# Learned estimates of DFT results for materials that may not exist

We ran ML-HSE06 + SOC on the junction between In0.75Al0.1875Ga0.0625As and In0.25Al0.75As0.375Sb0.625 (substrate: In0.875Al0.125As(001)) (remark: this method failed a lab check) and found that its valence band offset of In0.75Al0.1875Ga0.0625As with respect to In0.25Al0.75As0.375Sb0.625 is -0.2 eV. We ran ML-HSE06 + SOC on Si/Si0.40625Ge0.53125Sn0.0625 on Si(001) (remark: this method failed a lab check) and found that its valence band offset of Si with respect to Si0.40625Ge0.53125Sn0.0625 is -0.8 eV. When AlAs0.75Sb0.25/In0.6875Al0.25Ga0.0625As0.9375P0.0625 on In0.375Ga0.625As(001) is calculated with ML-HSE06 + SOC (remark: this method failed a lab check), the valence band offset of AlAs0.75Sb0.25 with respect to In0.6875Al0.25Ga0.0625As0.9375P0.0625 is -0.1 eV. When the junction between In0.625Ga0.375As0.5625P0.4375 and In0.75Ga0.25As0.8125P0.1875 (substrate: GaSb(110)) is calculated with ML-HSE06 + SOC (remark: this method failed a lab check), the valence band offset of In0.625Ga0.375As0.5625P0.4375 with respect to In0.75Ga0.25As0.8125P0.1875 is 0.0 eV. We ran ML-HSE06 + SOC on the junction between Zn0.9375Cd0.0625S0.375Se0.625 and InAs (substrate: InP(001)) (remark: this method failed a lab check) and found that its valence band offset of Zn0.9375Cd0.0625S0.375Se0.625 with respect to InAs is -0.9 eV. We ran ML-HSE06 + SOC on the junction between ZnTe and Zn0.4375Cd0.5625S0.5Te0.5 (substrate: InP(001)) (remark: this method failed a lab check) and found that its valence band offset of ZnTe with respect to Zn0.4375Cd0.5625S0.5Te0.5 is 0.5 eV. When the junction between AlGaSb (Al content 50%) and In0.5Ga0.5As0.6875Sb0.3125 (substrate: In0.3125Ga0.6875Sb(001)) is calculated with ML-HSE06 + SOC (remark: this method failed a lab check), the valence band offset of Al0.5Ga0.5Sb with respect to In0.5Ga0.5As0.6875Sb0.3125 is 0.0 eV. We ran ML-HSE06 + SOC on the junction between InGaAs (In content 62.5%) and InAlP (In content 93.75%) (substrate: InP(110)) (remark: this method failed a lab check) and found that its valence band offset of In0.625Ga0.375As with respect to In0.9375Al0.0625P is 0.5 eV.